# Learned estimates of DFT results

- K₇AgRu₇Rh₈F₄₇ [P1̄, triclinic]: ML-DFT-r2SCAN predicted band gap Eg 0.00 eV
- La₂PtGe [P2₁/m, monoclinic]: ML-DFT-r2SCAN predicted band gap Eg 0.00 eV
- Zr₃Rh₂Pd [Cmmm, orthorhombic]: ML-DFT-r2SCAN predicted band gap Eg 0.00 eV
- Ba₆PtAgAu₂ [R3, rhombohedral]: ML-DFT-r2SCAN predicted band gap Eg 0.00 eV
- Pt₆Al [I4/mmm, tetragonal]: ML-DFT-r2SCAN predicted band gap Eg 0.00 eV
- cadmium pyroantimonate [P2₁, monoclinic]: ML-DFT-r2SCAN predicted band gap Eg 1.35 eV
- In₉Al₈Si₈ [R3̄m, rhombohedral]: ML-DFT-r2SCAN predicted band gap Eg 0.00 eV
- Y₃Pd₇As₄ [C2/m, monoclinic]: ML-DFT-r2SCAN predicted band gap Eg 0.00 eV
- Pb2FeNbO6 [R3]: ML-DFT-r2SCAN predicted band gap Eg 1.77 eV
- VPd₂Pt₆ [C2/m, monoclinic]: ML-DFT-r2SCAN predicted band gap Eg 0.00 eV
- GaSnTaS₅ [P1, triclinic]: ML-r2SCAN+rVV10 predicted band gap Eg 0.21 eV
- Ni₂PtIn [P4/mmm, tetragonal]: ML-DFT-r2SCAN predicted band gap Eg 0.00 eV
- Ba₃Ge₂S₂ [P2/c, monoclinic]: ML-DFT-r2SCAN predicted band gap Eg 0.38 eV
- YAg₄Al [F4̄3m, cubic]: ML-DFT-r2SCAN predicted band gap Eg 0.00 eV
- La₆Al₁₂Sn₅Au₅ [R3m, rhombohedral]: ML-DFT-r2SCAN predicted band gap Eg 0.00 eV
- SrCa₂PbBr₈ [P2/m, monoclinic]: ML-r2SCAN+rVV10 predicted band gap Eg 4.07 eV
- Li₂CoAg₂PdO₆ [C2/c, monoclinic]: ML-r2SCAN+U predicted band gap Eg 0.57 eV
- ScInGa₂O₆ [R3, rhombohedral]: ML-r2SCANh predicted band gap Eg 4.47 eV
- YMnCuSi₂ [I4̄m2, tetragonal]: ML-DFT-r2SCAN predicted band gap Eg 0.00 eV
- melilite-type Y₂Be₂GeO₇: ML-r2SCAN+rVV10 predicted band gap Eg 5.29 eV
- V3FePd12 [P4/mmm]: ML-DFT-r2SCAN predicted band gap Eg 0.00 eV
- Ta₈Sn₄Pt₃Au [C2/m, monoclinic]: ML-DFT-r2SCAN predicted band gap Eg 0.00 eV
- Ba₃ZrMo₂O₉ [C2, monoclinic]: ML-r2SCAN+U predicted band gap Eg 1.05 eV
- Ag₅Mg₃F₁₂ [P6̄2m, hexagonal]: ML-DFT-r2SCAN predicted band gap Eg 0.00 eV
- CaSn₃Zn₂ [Cmcm, orthorhombic]: ML-DFT-r2SCAN predicted band gap Eg 0.00 eV
- K₂Hf₂SiNiO₈ [Fdd2, orthorhombic]: ML-r2SCAN+U predicted band gap Eg 3.80 eV
- Ba₂₁Se₅S₁₀O₃ [Cm, monoclinic]: ML-r2SCAN+rVV10 predicted band gap Eg 0.00 eV
- KRb₂Sr₂Te₄Au₅ [P1̄, triclinic]: ML-r2SCAN+rVV10 predicted band gap Eg 0.68 eV
- Se₅Ag₂Al [I4/mcm, tetragonal]: ML-DFT-r2SCAN predicted band gap Eg 0.00 eV
- Hf₂WN [Cmcm, orthorhombic]: ML-DFT-PBEsol predicted band gap Eg 0.00 eV
- TlSc₄N₃ [P6₃/mmc, hexagonal]: ML-DFT-r2SCAN predicted band gap Eg 0.00 eV
- Sr₂Y₃Mn₁₂AsP₉ [P6̄, hexagonal]: ML-DFT-r2SCAN predicted band gap Eg 0.00 eV